Surrogate-model predictions

{"compound": "α-quartz GeO2", "space_group": "P3121", "system": "Ga substitutional on O neighboring H at an interstitial site (Ga(O)–H(i))", "method": "ML-DFT-HSE06", "binding energy (positive if they attract) (Ga_O(+1) + H_i(+1) → Ga_O–H_i(+2)) [eV]": 0.21}
{"compound": "Si2N2O", "space_group": "Cmc21", "system": "Mg substitutional on Si neighboring Co at an interstitial site (Mg(Si)–Co(i))", "method": "surrogate DFT-HSE06", "binding energy (positive if they attract) (Mg_Si(0) + Co_i(+2) → Mg_Si–Co_i(+2)) [eV]": 1.52}
{"compound": "rutile SnO2", "system": "Y substitutional on Sn neighboring Cr at an interstitial site (Y(Sn)–Cr(i))", "method": "ML-predicted DFT-HSE06", "binding energy (positive if they attract) (Y_Sn(0) + Cr_i(+3) → Y_Sn–Cr_i(+3)) [eV]": 1.08}
{"compound": "monoclinic HfO2", "space_group": "P21/c", "system": "C substitutional on Hf neighboring a F substitutional on O (C(Hf)–F(O))", "method": "surrogate DFT-HSE06", "remark": "shallow levels aren't counted", "transition level above valence band (+1/-1) [eV]": 4}
{"compound": "wurtzite GaN", "space_group": "P63mc", "system": "O on N's site next to Te on N's site", "method": "ML-estimated DFT-HSE06", "binding energy (positive if they attract) (O_N(+1) + Te_N(+1) → O_N–Te_N(+2)) [eV]": -0.26}
{"compound": "beta-Si3N4", "space_group": "P63/m", "system": "Ge substitutional on Si neighboring a Ta substitutional on Si (Ge(Si)–Ta(Si))", "method": "ML-predicted DFT-HSE06", "binding energy (positive if they attract) (Ge_Si(0) + Ta_Si(0) → Ge_Si–Ta_Si(0)) [eV]": 0.07}
{"compound": "AlN", "system": "interstitial B diffusion, charge state +1", "method": "ML-estimated DFT-r2SCAN", "migration barrier [eV]": 1.29}
{"compound": "h-BN", "system": "Hf substitutional on B neighboring a Mo substitutional on B (Hf(B)–Mo(B))", "method": "ML-predicted DFT-HSE06", "binding energy (positive if they attract) (Hf_B(+1) + Mo_B(+2) → Hf_B–Mo_B(+3)) [eV]": -0.93}
{"compound": "α-quartz SiO2", "system": "S substitutional on O neighboring F at an interstitial site (S(O)–F(i))", "method": "ML-predicted DFT-HSE06", "binding energy (positive if they attract) (Fermi level at the conduction band's bottom) [eV]": 0.57}
{"compound": "corundum (Al2O3)", "system": "Re substitutional on Al neighboring Cu at an interstitial site (Re(Al)–Cu(i))", "method": "ML-DFT-HSE06", "binding energy (positive if they attract) (Re_Al(-2) + Cu_i(+1) → Re_Al–Cu_i(-1)) [eV]": 2.39}
{"compound": "monoclinic ZrO2", "space_group": "P21/c", "system": "Be substitutional on Zr neighboring interstitial Zr (Be(Zr)–Zr(i))", "method": "ML-estimated DFT-HSE06", "remark": "shallow levels aren't counted", "transition level above valence band (-1/-2) [eV]": 4.98}
{"compound": "Si", "system": "Cu at an interstitial site neighboring vanadium at an interstitial site", "method": "estimated DFT-HSE06", "remark": "shallow levels aren't counted", "transition level above valence band (+2/+1) [eV]": 0.48}
{"compound": "3C-SiC", "space_group": "F-43m", "system": "Nb substitutional on Si neighboring interstitial Si (Nb(Si)–Si(i))", "method": "ML-DFT-HSE06", "binding energy (positive if they attract) (Nb_Si(0) + Si_i(0) → Nb_Si–Si_i(0)) [eV]": 1.7}
{"compound": "diamond-cubic C", "system": "diffusion of the Mo(C)-Vac(C) complex, charge state +2", "method": "ML-predicted DFT-r2SCAN", "migration barrier [eV]": 9.38}
{"compound": "bixbyite Sc2O3", "system": "P substitutional on O neighboring a W substitutional on Sc (P(O)–W(Sc))", "method": "ML-predicted DFT-HSE06", "binding energy (positive if they attract) (P_O(-1) + W_Sc(-2) → P_O–W_Sc(-3)) [eV]": 0.79}
{"compound": "C54 TiSi2", "system": "diffusion of the Mn(Si)-Vac(Si) complex", "method": "estimated DFT-r2SCAN", "migration barrier [eV]": 1.16}
{"compound": "β-Ga2O3", "system": "Li substitutional on Ga neighboring a Ga vacancy defect (Li(Ga)–Vac(Ga))", "method": "ML-DFT-HSE06", "binding energy (positive if they attract) (Li_Ga(+1) + v_Ga(+1) → Li_Ga–v_Ga(+2)) [eV]": 1.03}
{"compound": "zinc-blende Si0.5Ge0.5", "system": "Au substitutional on Ge neighboring a Ge-on-Si antisite (Au(Ge)–Ge(Si)), ordered alloy phase", "method": "ML-estimated DFT-HSE06", "remark": "shallow levels aren't counted", "transition level above valence band (0/-1) [eV]": 0.4}
{"compound": "wurtzite ZnO", "space_group": "P63mc", "system": "Al on Zn's site next to P on O's site", "method": "ML-DFT-HSE06", "binding energy (positive if they attract) (Al_Zn(+1) + P_O(+1) → Al_Zn–P_O(+2)) [eV]": -0.7}
{"compound": "GaAs", "system": "Ca substitutional on Ga neighboring a Ga-on-As antisite (Ca(Ga)–Ga(As))", "method": "surrogate DFT-HSE06", "binding energy (positive if they attract) (Ca_Ga(-1) + Ga_As(0) → Ca_Ga–Ga_As(-1)) [eV]": 0.37}
{"compound": "bixbyite In2O3", "space_group": "Ia-3", "system": "Si substitutional on In neighboring a Sr substitutional on In (Si(In)–Sr(In))", "method": "ML-estimated DFT-HSE06", "binding energy (positive if they attract) (Si_In(+1) + Sr_In(0) → Si_In–Sr_In(+1)) [eV]": 0.87}
{"compound": "2H-WSe2", "space_group": "P63/mmc", "system": "Al substitutional on W neighboring a Ti substitutional on W (Al(W)–Ti(W))", "method": "ML-predicted DFT-HSE06", "binding energy (positive if they attract) (between neutral defects) [eV]": 0.34}